* Rh12Ni6Pd (P6_3mc, hexagonal): ML-r2SCAN spin polarization at E_F -12 %
* Y2Zr8Bi3Sb5 (P6_3/mmc, hexagonal): ML-r2SCAN E_ZPE 24.8 meV/atom
* TaV2Mo3 (P4/mmm): ML-r2SCAN shear wave velocity 2.45 km s⁻¹
* cubic YN(100) covered by cubic CoAl2O4(100): ML-r2SCAN+rVV10 with HSE06 band edges conduction band discontinuity ΔE_c (positive if higher in CoAl2O4) 2.24 eV
* Ca3MnV3N8 (Pm, monoclinic): ML-r2SCAN cohesive energy with SOC 5.21 eV/atom
* SrCoP2O7 (P-1, triclinic): ML-r2SCAN+U C11 136 GPa
* LaMg6F6 (Immm, orthorhombic): ML-r2SCAN average interband ε₂ between 800 and 2500 nm 8.6
* CaMg2Cu3Ag6F36 (Pmmn, orthorhombic): ML-r2SCAN ρλ along the most favorable axis 41.2 ×10⁻¹⁶ Ω m²